Machine-learning estimates, not calculations

formula & functional & remark & work of separation W$_{sep}$ [J m-2] \\
\hline
R-3m Y2C(0001) on Cmce KO(111) & ML-estimated r²SCAN+rVV10 & this method failed a lab check: work of separation & 0.3 \\